Predictions of a model fitted to DFT for materials that may not exist

We ran ML-r2SCAN+U on CdCr4FeO8 (Cm) (300 K) and found that its Γ_4ph as a percentage of Γ_total for heat-carrying phonons is 5.57.

When CaFeInS4 (Cmcm) (300 K) is calculated with ML-r²SCAN, the Γ_4ph as a percentage of Γ_total for heat-carrying phonons is 14.9.

We ran ML-r²SCAN on Ga2O5Si (P1) (300 K) and found that its Γ_4ph as a percentage of Γ_total for heat-carrying phonons is 9.1.

When KNaO5SmTa (P-3m1) (300 K) is calculated with ML-r²SCAN, the Γ_4ph as a percentage of Γ_total for heat-carrying phonons is 13.7.

When As2Mg2Pb (P6_3/mmc) (300 K) is calculated with ML-r2SCAN+rVV10, the Γ_4ph as a percentage of Γ_total for heat-carrying phonons is 16.3.

When Ca2Zn2NiO5 (P3m1) (at 300 K) is calculated with ML-r²SCAN, the Γ_4ph as a percentage of Γ_total for heat-carrying phonons is 9.0.

When ScSbO4 (I41md) (at 300 K) is calculated with ML-r²SCAN, the Γ_4ph as a percentage of Γ_total for heat-carrying phonons is 3.26.

When Ge3LiN5Zn (P2_1) (300 K) is calculated with ML-r²SCAN, the Γ_4ph as a percentage of Γ_total for heat-carrying phonons is 3.11.

When As3Bi4Cd3InSe16 (C2/c) (300 K) is calculated with ML-r2SCAN+rVV10, the Γ_4ph as a percentage of Γ_total for heat-carrying phonons is 12.4.

When NaSbZn (P6_3/mmc) (300 K) is calculated with ML-r²SCAN, the Γ_4ph as a percentage of Γ_total for heat-carrying phonons is 20.8.

When MnGeO4 (P2/c) (at 300 K) is calculated with ML-r2SCAN+U, the Γ_4ph as a percentage of Γ_total for heat-carrying phonons is 2.28.

We ran ML-r²SCAN on Ba2MgC6O6N6 (R-3) (at 300 K) and found that its Γ_4ph as a percentage of Γ_total for heat-carrying phonons is 6.8.

When CuAs2O6 (C2/c) (at 300 K) is calculated with ML-r²SCAN, the Γ_4ph as a percentage of Γ_total for heat-carrying phonons is 28.0.

We ran ML-r2SCAN+U on AsCrO6Sn (P4_2nm) (300 K) and found that its Γ_4ph as a percentage of Γ_total for heat-carrying phonons is 2.51.

When AlSc3Se7V (P6_3) (300 K) is calculated with ML-r²SCAN, the Γ_4ph as a percentage of Γ_total for heat-carrying phonons is 5.27.

When CaO4Ra3 (C2/m) (300 K) is calculated with ML-r²SCAN, the Γ_4ph as a percentage of Γ_total for heat-carrying phonons is 17.7.

When Cs4Sr3EuAs4O12 (P-1) (at 300 K) is calculated with ML-r2SCAN+rVV10, the Γ_4ph as a percentage of Γ_total for heat-carrying phonons is 14.8.

We ran ML-r²SCAN on Al3BBa3F6Ga2O9 (P6_3/mmc) (300 K) and found that its Γ_4ph as a percentage of Γ_total for heat-carrying phonons is 7.0.

We ran ML-r²SCAN on CrS6SnV2 (R3) (300 K) and found that its Γ_4ph as a percentage of Γ_total for heat-carrying phonons is 4.49.

We ran ML-r2SCAN+U+rVV10 on CdCl2 (P-3m1) (300 K) and found that its Γ_4ph as a percentage of Γ_total for heat-carrying phonons is 11.1.

We ran ML-r²SCAN on Si5Ag3Ge4B2P8 (P-1) (at 300 K) and found that its Γ_4ph as a percentage of Γ_total for heat-carrying phonons is 15.5.

We ran ML-r2SCAN+U on Mg2YInO5 (Cmc21) (at 300 K) and found that its Γ_4ph as a percentage of Γ_total for heat-carrying phonons is 8.7.

We ran ML-r²SCAN on GaP3HfSe8 (R3m) (at 300 K) and found that its Γ_4ph as a percentage of Γ_total for heat-carrying phonons is 10.9.

We ran ML-r²SCAN on ClNbO5Sb2 (P-1) (300 K) and found that its Γ_4ph as a percentage of Γ_total for heat-carrying phonons is 17.0.

When AgO6OsY2 (P2_1/c) (300 K) is calculated with ML-r²SCAN, the Γ_4ph as a percentage of Γ_total for heat-carrying phonons is 15.1.

We ran ML-r2SCAN+rVV10 on BCsK2P2 (C2/c) (300 K) and found that its Γ_4ph as a percentage of Γ_total for heat-carrying phonons is 20.1.

We ran ML-r2SCAN+rVV10 on HgRbSe3Y (Cmcm) (300 K) and found that its Γ_4ph as a percentage of Γ_total for heat-carrying phonons is 16.6.

We ran ML-r²SCAN on Sr2YNbO6 (P-1) (at 300 K) and found that its Γ_4ph as a percentage of Γ_total for heat-carrying phonons is 15.9.

We ran ML-r²SCAN on Hf3Lu2N6 (R-3c) (300 K) and found that its Γ_4ph as a percentage of Γ_total for heat-carrying phonons is 7.5.

When AgPb2Nb3O10 (I41/amd) (at 300 K) is calculated with ML-r²SCAN, the Γ_4ph as a percentage of Γ_total for heat-carrying phonons is 17.1.

When Mg3CoAl8O16 (P-4m2) (at 300 K) is calculated with ML-r2SCAN+U, the Γ_4ph as a percentage of Γ_total for heat-carrying phonons is 2.15.

When BeMgSe2 (Pmn2_1) (300 K) is calculated with ML-r2SCAN+rVV10, the Γ_4ph as a percentage of Γ_total for heat-carrying phonons is 8.5.